Estimates, from a fitted model

ML-estimated atomic volume [Å³]
K6ZrAl3Ag3F22 14.9
Sc6LaN5 14.8
CoBaSe2S6 24
Eu3Rh8Si6 16.4
CdAu2S4 21
Sr3Co3P4O16 12.8
NaAu2F8 14.3
monoclinic Ge2Se3S (Cm, monoclinic) 28
ZnY4S7 22
cubic TmBe13 (Fm-3c, cubic) 9.4
Tl6SF4 23